# Predictions of a model fitted to DFT for possibly hypothetical materials

Q: What does ML-r2SCAN with HSE06 band edges give for As on Ru's site in PbRuTeO6 in P312 (in the growth that favours it most) (remark: further charges may be stable)?
A: The ΔH<sub>f</sub> (E<sub>F</sub> = E<sub>VBM</sub> + E<sub>g</sub>/2) is 0.4 eV.

Q: What does an ML model of the study of a defect (r2SCAN, against HSE06's band edges) give for the H<sub>i</sub> defect in hexagonal carborundum in P6<sub>3</sub>mc (remark: further charges may be stable)?
A: The mid-gap defect formation energy in the most favourable chemical-potential limit is 3.0 eV.

Q: What does an ML model of the study of a defect (r2SCAN+rVV10, against HSE06's band edges) give for Co on Ca's site in CaGeTe2 in Pm (remark: further charges may be stable)?
A: The mid-gap defect formation energy in the most favourable chemical-potential limit is 1.0 eV.

Task: estimate the ML-r2SCAN+rVV10 with HSE06 band edges result for Hf on Al's site in KAlSe2 in C2 (in the growth that favours it most) (remark: further charges may be stable).
Answer: ΔH<sub>f</sub> (E<sub>F</sub> = E<sub>VBM</sub> + E<sub>g</sub>/2) 1.0 eV

Q: What does an ML model of the study of a defect (r2SCAN, against HSE06's band edges) give for the Li<sub>i</sub> defect in monoclinic Pb<sub>3</sub>TiO<sub>5</sub> (lead titanium oxide) in P2<sub>1</sub>/m (remark: further charges may be stable)?
A: The mid-gap defect formation energy in the most favourable chemical-potential limit is 0.5 eV.

Q: What does an ML model of the study of a defect (r2SCAN, against HSE06's band edges) give for interstitial Pd in ZnF2 in Pnma (remark: further charges may be stable)?
A: The mid-gap defect formation energy in the most favourable chemical-potential limit is 2.8 eV.

Q: What does ML-r2SCAN+rVV10 with HSE06 band edges give for the Li<sub>Mg</sub> defect in tetragonal ordered Mg<sub>0.4</sub>Cd<sub>0.6</sub>S in I-4m2 (in the growth that favours it most) (remark: further charges may be stable)?
A: The ΔH<sub>f</sub> (E<sub>F</sub> = E<sub>VBM</sub> + E<sub>g</sub>/2) is 0.3 eV.

Task: estimate the ML model of the study of a defect (r2SCAN, against HSE06's band edges, with one trapped carrier's self-interaction removed) result for the Cu<sub>i</sub> defect in orthorhombic AlSi<sub>4</sub>C<sub>4</sub>N in Pmc2<sub>1</sub> (remark: further charges may be stable).
Answer: mid-gap defect formation energy in the most favourable chemical-potential limit 5.1 eV